Approximate values from a learned model for known or invented materials (not simulated directly):

According to ML-DFT-r2SCAN, monoclinic potassium strontium tantalum oxide KSr8Ta3O17 in C2/c has an electron band mass of 3.4 m₀.